According to ML-r2SCAN and r2SCAN+rVV10, Ga2SiSe5 in C2221 has a static relative permittivity of 9.
At the ML-r2SCAN and HSE06 level, Gd3MnAlS7 in P63 shows a static relative permittivity of 16.
At the ML-r2SCAN+U and HSE06 level, La2SnO4 in P21/c shows a static relative permittivity of 24.
At the ML-r2SCAN and r2SCAN+rVV10 level, BiCuP2S6 in P-1 shows a static relative permittivity of 21.
According to ML-r2SCAN meta-GGA, K3YO3 in C2/m has a static relative permittivity of 8.
At the ML-r2SCAN and r2SCAN+rVV10 level, Cd2Ga3P3Se2 in C2 shows a static relative permittivity of 11.
According to ML-r2SCAN meta-GGA, BeZnS2 in R3m has a static relative permittivity of 8.
According to ML-r2SCAN meta-GGA, Ba3Na4Si5O15 in P63/mmc has a static relative permittivity of 9.
At the ML-r2SCAN meta-GGA level, MgGaAlO4 in P4122 shows a static relative permittivity of 9.
At the ML-r2SCAN meta-GGA level, ordered AgTe0.5S1.5 in Cc shows a static relative permittivity of 13.
At the ML-r2SCAN meta-GGA level, MgCaS2 in P3m1 shows a static relative permittivity of 8.
At the ML-r2SCAN meta-GGA level, K4PaTa3O12 in P3 shows a static relative permittivity of 31.
At the ML-PBEsol+U level, monoclinic Y2MoO6 shows a static relative permittivity of 18.
According to ML-r2SCAN and r2SCAN+rVV10, LiBe4P3 in R-3m has a static relative permittivity of 18.
According to ML-r2SCAN and r2SCAN+rVV10, Tl2Zn3S4 in Ibam has a static relative permittivity of 26.
According to ML-r2SCANh, TbGeO3Cl in C2/m has a static relative permittivity of 10.
At the ML-r2SCAN meta-GGA level, NaSr4Sb3O12 in P21/c shows a static relative permittivity of 15.
At the ML-r2SCAN+U and HSE06 level, Sr3Mn5CoO13 in Cm shows a static relative permittivity of 13.
At the ML-r2SCAN+U and HSE06 level, Li8CaMnFeSi2O12 in P212121 shows a static relative permittivity of 9.
According to ML-r2SCAN meta-GGA, BaTa2Al2O9 in P-1 has a static relative permittivity of 13.
At the ML-r2SCAN meta-GGA level, Ca3Mo2N6 in P3 shows a static relative permittivity of 16.
According to ML-r2SCAN+U and HSE06, Zn2CoO4 in I-42d has a static relative permittivity of 11.
At the ML-r2SCAN and r2SCAN+rVV10 level, CdSe2O2N2H6I2 in P-1 shows a static relative permittivity of 8.
According to ML-r2SCAN+U and HSE06, Ca2FeTaO6 in I4/mmm has a static relative permittivity of 48.
According to ML-r2SCAN meta-GGA, BiLaO3 in R3c has a static relative permittivity of 23.
According to ML-r2SCAN+U and HSE06, SrNiSi2O7 in Fd-3m has a static relative permittivity of 14.
According to ML-r2SCAN meta-GGA, γ-lead tetragermanate has a static relative permittivity of 16.
At the ML-r2SCANh level, lanthanum niobate (LaNbO4) in P21/c shows a static relative permittivity of 45.
At the ML-r2SCAN meta-GGA level, Lu3La13O24 in C2 shows a static relative permittivity of 17.
At the ML-r2SCAN meta-GGA level, ordered Na0.75Li2.25VO4 in P1 shows a static relative permittivity of 7.
According to ML-r2SCAN meta-GGA, AgPbInF6 in P42nm has a static relative permittivity of 11.
According to ML-r2SCAN0, Sn3MgTe4 in P-43m has a static relative permittivity of 29.